Output of a DFT surrogate for real and hypothetical materials

LuYAl2O6 (space group P21/m), interstitial H / an ML model of the study of a defect (r2SCAN, against HSE06's band edges) (remark: further charges may be stable) / defect formation energy at mid-gap under the most favorable growth conditions 2.4 eV